A fitted model's guesses for known or invented materials (not first-principles results):

ML-DFT-r2SCAN predicts that a crystalline HfIrN₂ electrode on SiO₂ (remark: a learned potential made the glass) has an unrelaxed work of adhesion of 0.72 J/m2.